Surrogate-model predictions

Compound; Method; Remark; Work of interfacial separation [J/m²]
W(110) [Im-3m]/orthorhombic BaCl2(001) stack; ML-estimated r2SCAN+rVV10; this method failed a lab check: work of separation; 0.66
Fm-3m Rh(111) on I4/mcm Ir3Si(101); ML-estimated r2SCAN+rVV10; -; 5.05
cubic TbMg(110)/cubic NbRuSb(110) stack; ML-estimated r2SCAN+rVV10; this method failed a lab check: work of separation; 2.64
orthorhombic PtGe(001)/orthorhombic SrNbO3(010) stack; ML-estimated r2SCAN+rVV10; -; 1.66
orthorhombic NiB(010)/cubic NaBr(100) stack; ML-estimated r2SCAN+rVV10; this method failed a lab check: work of separation; 0.43
cubic TiIr3(110)/cubic TiRe(100) stack; ML-estimated r2SCAN+rVV10; -; 5.96
Im-3m Mo(111) on I4/mmm MoSi2(001); ML-estimated r2SCAN+rVV10; -; 4.45
Pm-3m LuPd(111) on C2/m Sc2Si2O7(010); ML-estimated r2SCAN+rVV10; this method failed a lab check: work of separation; 2.1